Within ML-r2SCAN with HSE06's shift, amorphous La62Mg24B14 oxynitride with 48% N (remark: a learned potential made the glass; this method failed a lab check) is found to have a predicted Tauc gap of 2.92 eV. Within ML-r2SCAN+rVV10, glassy Co₂₁Ge₂₃Te₅₆ (remark: a learned potential made the glass) is found to have a ρ of 5.73 g/cm³. Within ML-HSE06, Ba₆Lu₂W₃O₁₈ (R3̄m) is found to have a predicted electronic band gap of 4.13 eV. Within ML-r2SCAN+rVV10, NaOsOCl₄ (C2/m) is found to have an effective mass (holes) of 1.20 m_0. Within ML-HSE06, a (001) slab of CdIn₂GeAs₄ (I4̄2m) (from the bulk band edges) is found to have an ionisation energy of 4.87 eV. Within ML-r2SCAN+rVV10, a (001) slab of Sr₂MgO₂Br₂ (I4/mmm) is found to have an ionisation energy of 6.26 eV. Within ML-r²SCAN, Sr₂Sc₄Zn₃Bi (P4̄m2) is found to have a formation enthalpy of -0.32 eV atom⁻¹. Within ML-r²SCAN, Pd₃Zn₂₃ (P6̄) is found to have a bulk modulus B0 of 109 GPa. Within ML-HSE06, glassy Ge₄₈Sb₂₀Se₁₆Si₁₆ (remark: a learned potential made the glass) is found to have a predicted Eg (without band tails) of 1.46 eV. Mo₃Ti deposited on SiO₂ was studied in ML-r²SCAN (remark: a learned potential made the glass), where its unrelaxed work of separation equals 2.23 J m⁻². V/Ge(111) was studied in ML-r²SCAN, where its γ_int equals 0.20 J m⁻². Ni₂SiO₄ (P6̄c2) was studied in ML-r2SCAN+U, where its bulk modulus B0 equals 187 GPa.